# Properties predicted by machine learning (not simulated directly)

We ran ML-DFT-r2SCAN on AgYSnS4 (Imma) and found that its largest frequency gap in the phonon band structure is 4 cm^-1. We ran ML-DFT-r2SCAN on Be2 Ca1 Pt6 Zn1 (No. 191) and found that its density ρ is 14 g/cm³. When Cu4 Ga2 Mo1 Ni1 O11 Ti1 (No. 15) is calculated with ML-r²SCAN+U, the mean vibrational frequency is 346 cm^-1. We ran ML-r²SCAN + spin-orbit coupling on S3 Sn1 Sr1 (No. 15) and found that its valence-band spin-splitting strength αv is 0.000 eV Å. When Cs1 S2 Y1 (No. 4) is calculated with ML-r²SCAN and r²SCAN+rVV10, the electronic zero-frequency reflectivity R(0) is 0.12. When Fe1 N4 V1 Zn2 (No. 6) is calculated with ML-DFT-r2SCAN, the Young modulus is 163 GPa. We ran ML-DFT-r2SCAN on Co3Al3Ge (R-3m) and found that its C11 is 312 GPa. We ran ML-DFT-r2SCAN on Ni5Zn3 (Cmmm) and found that its absorption cross section per unit volume of a small sphere in water from 700 to 1350 nm is 4.0 μm²/μm³.